Calculated results with some random noise added

sapphire (Al₂O₃), pair made of a vacant O site and a Mg atom occupying an Al lattice site (VO–MgAl) by approximate HSE06 (remark: at or just beyond a band edge in HSE06) → (-/3-) transition level below the conduction band -0.73 eV